At the ML-DFT (r2SCAN) level, the (1 1 0) facet of orthorhombic Nb2B3 (niobium boride) (space group Cmcm) shows a surface energy γ of 3.32 J/m^2.